# ML estimates for materials that may not exist (not simulated directly)

With ML-r2SCAN+U, we obtain for Ag3LiMn2O6 (C2/m) a hole mass of 2.0 m_e.
With ML-r2SCAN+U, we obtain for KGaF3 (C2/m) a hole mass of 2.5 m_e.
With ML-DFT-r2SCAN, we obtain for Na3In2V3O12 (Ia-3d) a hole mass of 6 m_e.
With ML-r2SCAN+rVV10, we obtain for ordered Na0.5Li0.5AgCl2 (Pmn21) a hole mass of 1.9 m_e.